None of the values below was calculated or measured; each is a machine-learned estimate of what the named method would yield. Some random noise has been added.

In this work, the interfacial work of separation (both surfaces relaxed, impurity retained by the one that binds it more strongly) for Rh(111) deposited over S at a dose of 8.5e14 cm^-2 on Li2CO3(001) (zabuyelite structure) (remark: not checked against measurements) at the ML-estimated r2SCAN level is 0.0 J/m2.
Evaluating the interfacial work of separation for the interface between Ta(110) and HfO2(101) (tetragonal zirconia structure) containing S at 3.0 atoms per nm² (remark: this method failed a lab check: a work of adhesion's change between two substrates) with ML-estimated r2SCAN+rVV10 gives 1.0 J/m2.
The predicted relaxed separation work (lower of the values for leaving the impurity on the film or on the substrate) for a film of Ni(001) on TaN(001) (rock salt structure) with 14.5 atoms of C per square nanometre at the interface (remark: not checked against measurements), using ML-estimated r2SCAN, is about 2.3 J/m2.
Estimated relaxed work of separation for Os(0001) on W-ended tungsten carbide-type WC(0001) with F at 12.5 atoms per nm² trapped beneath the film (remark: not checked against measurements) (ML-estimated r2SCAN): 0.3 J/m2.
Q: What is the ML-estimated r2SCAN+rVV10 relaxed film-substrate work of separation for the Pt(111)/SnO2(110) (rutile structure) boundary decorated with 3.1 F atoms per square nanometre (remark: this method failed a lab check: a work of adhesion's change between two substrates)? A: 2.0 J/m2.
Property: relaxed work of adhesion; system: Cu(001) bonded to RuO2(100) (rutile structure) with F at a dose of 8.4e14 cm^-2 in between (remark: this method has passed no lab check, and failed one on pairs that react); ML-estimated r2SCAN+rVV10 value: 1.8 J/m2.
Based on ML-estimated r2SCAN+rVV10, the relaxed interfacial work of separation for Zn(0001) on V-ended V3Si(111) (A15 structure) with 6.6 atoms/nm² of N trapped beneath the film (remark: this method has passed no lab check, and failed one on pairs that react) is estimated at about 1.78 J/m².
The value we adopt for the ML-estimated r2SCAN+rVV10 work of separation (relaxed, with the impurity staying on whichever surface gives the lower energy) of the Ag(001)/ZrO2(101) (tetragonal zirconia structure) stack with 10.3 atoms/nm² of C between the layers (remark: this method failed a lab check: a work of adhesion's change between two substrates) is 0.6 J/m².
If you need the relaxed work of separation for the TiAl(101)-on-rock salt-type LiCl(110) interface carrying H at 0.94 monolayer coverage (remark: this method failed a lab check: a work of adhesion's change between two substrates), ML-estimated r2SCAN+rVV10 gives 0.3 J/m2.
In this work, the interfacial work of separation for a film of Ti(0001) on SnO2(110) (rutile structure) with an amount of Mg equivalent to 0.58 ML at the interface (remark: this method failed a lab check: a work of adhesion's change between two substrates) at the ML-estimated r2SCAN+rVV10 level is 5.14 J/m².
The value we adopt for the ML-estimated r2SCAN work of separation (relaxed separated slabs minus the joined interface, per unit area, with the impurity on its preferred side) of the Ti(0001)/rutile-type ZnF2(100) boundary decorated with C at 11.0 atoms per nm² (remark: not checked against measurements) is 1.7 J/m2.
The interfacial work of separation (both surfaces relaxed, impurity retained by the one that binds it more strongly) for a film of Sn(100) on B-ended ScB2(0001) (aluminium diboride structure) with 6.3e14 F atoms per square centimetre at the interface (remark: this method has passed no lab check, and failed one on pairs that react), according to ML-estimated r2SCAN+rVV10, is about 1.8 J/m².
If you need the film-substrate work of separation (including relaxation, with the impurity remaining on the surface where it is more stable) for the In(101)/rock salt-type ZrC(001) stack with 1.08 ML of F between the layers (remark: this method has passed no lab check, and failed one on pairs that react), ML-estimated r2SCAN+rVV10 gives about 1.53 J/m².
